| Compound | Symmetry | Case | Functional | Result |
|---|---|---|---|---|
| PdCuAl3 | P-3m1 | - | ML-r2SCAN | estimated E_gap 0.0 eV |
| Ca4N2Te | Cmcm | tellurium diffusing interstitially, ion charge: 2, path: the easiest | ML-HSE06 on a learned potential's paths | migration barrier Em 0.5 eV |
| PdSnF6 | R-3 | at 300 K | ML-r2SCAN | lattice contribution to thermal conductivity in the isotopically pure limit 6 W m⁻¹ K⁻¹ |
| In2Ga4Si2Se9 | Imm2 | - | ML-r2SCAN | estimated E_gap 1.2 eV |
| Ca3CoMnO6 | C2/c | manganese vacancy hopping, ion charge: 1, path: the easiest | ML-HSE06 on a learned potential's paths | migration barrier Em 2.2 eV |
| monoclinic Bi2O3(010) on top of orthorhombic GeSe(100) | - | - | ML-r2SCAN+rVV10 with HSE06 band edges | ΔEv (Bi2O3 relative to GeSe) -1.8 eV |
| SrTi7Mo8C16 | P-1 | - | ML-r2SCAN | B0 269 GPa |
| Ti6Sn2OCl | C2/m | - | ML-r2SCAN | plasma frequency ωp 2.2 eV |